# Approximate values from a learned model

Compound  Symmetry  System  Functional  Remark  Result
TaScYb₂O₆  R3, No. 146  -  ML-HSE  -  estimated E_gap 1.53 eV
single-layer α-In₂Se₃ (tetrahedral In down)/As (01-12) interface  -  -  ML-r2SCAN+rVV10  -  energy per unit area to separate the interface into unrelaxed slabs 0.28 J/m2
SrIrBi  P63/mmc  (10-10) surface  ML-r²SCAN  -  carbon adsorption energy calculated with the r²SCAN functional 2.73 eV
Mg₆Y₅Sr  Immm, No. 71  -  ML-r²SCAN  -  estimated E_gap 0.00 eV
single-layer WS₂/VN (100) interface  -  -  ML-r2SCAN+rVV10  -  energy per unit area to separate the interface into unrelaxed slabs 0.57 J/m2
Bi₂SrB₄O₁₀  P2₁/c, No. 14  (10-2) slab, from the bulk band edges  ML-HSE  -  VBM depth below vacuum 6.58 eV
CsCuUSe3  Cmcm  -  ML-HSE  -  ε∞ 5.72
NaAgAu2Ti2O6  C2/c  -  ML-r2SCAN and HSE06  -  ε∞ 6.22
TlSiClO₅  R3m, No. 160  -  ML-HSE  -  estimated E_gap 5.48 eV
crystalline Cr₃Nb/a-ZrO₂  -  -  ML-r²SCAN  a learned potential made the glass  work per unit area to separate the interface without relaxation 3.52 J/m2
As₂GeS₄  C2/m, No. 12  (111) slab, from the bulk band edges  ML-r²SCAN  -  VBM depth below vacuum 5.04 eV
a-Ti-Si-Ba-O (cation ratio Ti:Si:Ba = 35:34:31)  -  -  ML-r2SCAN+rVV10  a learned potential made the glass  ρ 3.95 g/cm^3